Task: estimate the ML-r2SCAN+rVV10 result for amorphous S33Ge9La58 (remark: a learned potential made the glass).
Answer: dens. 5.8 g/cc

Task: estimate the ML-r²SCAN result for amorphous Si0.52Ta0.4Zn0.08O2.12 (remark: a learned potential made the glass).
Answer: DC dielectric constant 8

Task: estimate the ML-r2SCAN+rVV10 result for Sr(111) deposited on rhombohedral MoB2-type MoB2(01−12) (remark: this method failed a lab check).
Answer: W_sep 2.3 J m⁻²

Q: What does ML-r²SCAN give for crystalline Ca3Mo/amorphous HfO2, with 2 O/nm² at the interface (remark: a learned potential made the glass; this method failed a lab check)?
A: The gate electrode EWF is 3.3 eV.

Task: estimate the ML-r2SCAN+rVV10 result for Bi4Br2CaO6 [P4/nmm].
Answer: modulus of rigidity 31 GPa

Task: estimate the ML-r2SCAN+D3 result for amorphous As24Ge24Se28Te24 (remark: a learned potential made the glass).
Answer: predicted electronic band gap ignoring tail states 1.2 eV

Q: What does ML-r2SCAN+rVV10 with HSE06 band edges give for PtP2(110) on top of WS2(0001)?
A: The ΔEv (PtP2 relative to WS2) is -0.3 eV.

Task: estimate the ML-RPBE result for the (0001) surface of Mg3Ti15Mn16NbV5 [R-3m].
Answer: *CO adsorption energy ΔE from RPBE -2.1 eV

Q: What does ML-r²SCAN give for the (0001) surface of Sc3RaNi4 [R-3m]?
A: The H2O adsorption energy (r2SCAN) is -0.7 eV.

Task: estimate the ML-r2SCAN+rVV10 result for Ge10La2Sb5Sc3Te30 [R-3].
Answer: electron band mass 0.8 mₑ

Q: What does an ML model of a learned potential give for amorphous Al0.42Y0.3Si0.28OxNy (N/(N+O) = 0.31)?
A: The dens. is 3.7 g/cc.

Q: What does ML-r2SCAN+rVV10 give for BaLa2O4 [C2/m] (remark: without LO-TO splitting)?
A: The ω_max(Γ) is 538 cm^-1.

Q: What does ML-HSE06 give for Ba2Cd2I3K7O6 [Pnma]?
A: The electronic part of the relative permittivity (εel) is 3.2.

Q: What does ML-r²SCAN give for BaH6InRb [F-43m]?
A: The electron band mass is 0.4 mₑ.

Task: estimate the ML-HSE06 result for CsPdF4 [I4/mcm].
Answer: predicted Eg 2.7 eV

Task: estimate the ML-r2SCAN+U, with HSE06's ε∞ result for N2O5Tl2WZr2 [P-43m].
Answer: low-frequency dielectric constant 40

Task: estimate the ML-r2SCAN+rVV10 on a learned potential's paths result for S migration by the vacancy mechanism in V2MoS6 [P3m1] (path: the easiest).
Answer: activation energy for migration 1.2 eV

Q: What does ML-r2SCAN+rVV10 give for CaCl8O2V2 [C2/m]?
A: The electron band mass is 10 mₑ.

Q: What does ML-r2SCAN+rVV10 with HSE06 band edges give for an Al substitutional on Mg in ordered MgBr0.5Cl1.5 [R-3m] (remark: further charges may be stable)?
A: The E(1+/0) - E_VBM is 4.9 eV.

Q: What does ML-r2SCAN with hybrid band edges give for amorphous Si0.9Mg0.1O1.9 on InAs (remark: a learned potential made the glass; this method failed a lab check)?
A: The conduction-band offset ΔEc (barrier for electrons) is 4.9 eV.

Task: estimate the ML-HSE06 result for C12WZr11 [C2/m].
Answer: predicted Eg 0.0 eV

Task: estimate the ML-r²SCAN result for the (111) surface of Ta4SiSe8 [F-43m].
Answer: electron work function 4.8 eV

Q: What does ML-r²SCAN give for Al6Ca2Co2La4Np [P-6m2]?
A: The free-carrier plasma frequency is 1.8 eV.

Q: What does ML-r2SCAN+rVV10 with HSE06 band edges give for P212121 KAs(001) on P2/c YTaO4(001)?
A: The ΔEv (KAs relative to YTaO4) is 5.0 eV.